Estimated by a model fitted to DFT

ML-predicted r2SCAN+rVV10 run on cubic LuMg(110)/rhombohedral RbHoSe2(10-14) stack (remark: this method failed a lab check: work of separation) finished: work of separation = 1.07 J/m²
ML-predicted r2SCAN+rVV10 run on face-centered cubic Th(111)/tetragonal TiAl(110) stack finished: work of separation = 2.55 J/m²
ML-predicted r2SCAN+rVV10 run on anti-ThCr2Si2-type Gd2BiO2(001)/orthorhombic Pd3Te2(021) stack finished: work of separation = 2.44 J/m²
ML-predicted r2SCAN+rVV10 run on cubic ScB12(110)/cubic YPd3(111) stack finished: work of separation = 3.47 J/m²